Estimated by a model fitted to DFT

A complex of F on the O sublattice and the Cu_i defect at nearest-neighbour separation in monoclinic HfO2 was studied in estimated HSE06 (remark: shallow levels aren't counted), where its energy of the +2/0 transition above the valence band top equals 4.49 eV. A Cl interstitial next to an extra, interstitial Cu atom in 3C-SiC was studied in surrogate HSE06, where its binding energy for E_F pinned at the conduction band's bottom equals 1.14 eV. Within ML-HSE06, an extra N atom between lattice sites paired with B on the Al sublattice at nearest-neighbour distance in α-Al2O3 is found to have a binding energy, neutral complex from neutral partners of 1.12 eV.